## Sb₃O₆N in Cm, neutral missing nitrogen atom
ML-r²SCAN results
ΔM_tot per vacancy: 0.938 μ_B

## Ag₂BaSnTe₂Se₂ in C2, neutral missing silver atom
ML-r2SCAN+rVV10 results
ΔM_tot per vacancy: 0.001 μ_B

## Y2RuO7 in P21, neutral O vacancy
ML-r²SCAN results
ΔM_tot per vacancy: 0.874 μ_B

## W₅Tc₂C₇ in P-6m2, neutral missing carbon atom
ML-r²SCAN results
ΔM_tot per vacancy: 0.000 μ_B

## BiCuPtTe₂ in Cmc2₁, neutral missing tellurium atom
ML-r²SCAN results
ΔM_tot per vacancy: 0.001 μ_B

## La₂PbN in P6₃/mmc, neutral missing nitrogen atom
ML-r²SCAN results
ΔM_tot per vacancy: 0.000 μ_B

## Ge₃Ta₂O₈ in P2₁/c, neutral missing oxygen atom
ML-r²SCAN results
ΔM_tot per vacancy: 0.000 μ_B

## Cs₃AsO₄ in P6₃, neutral missing oxygen atom
ML-r2SCAN+rVV10 results
ΔM_tot per vacancy: 0.001 μ_B

## BiMg₅ in P6/mmm, neutral missing bismuth atom
ML-r²SCAN results
ΔM_tot per vacancy: 0.002 μ_B

## Sc₂Re₇N₁₄ in Ama2, neutral missing nitrogen atom
ML-r²SCAN results
ΔM_tot per vacancy: 0.003 μ_B

## AgCrSiO₄ in Imma, neutral missing oxygen atom
ML-r2SCAN+U results
ΔM_tot per vacancy: 0.000 μ_B

## Na₄Nd₃Hf₃Cr₃Te₄ in P4/mmm, neutral missing hafnium atom
ML-r²SCAN results
remark: 4f moments left out
ΔM_tot per vacancy: 0.238 μ_B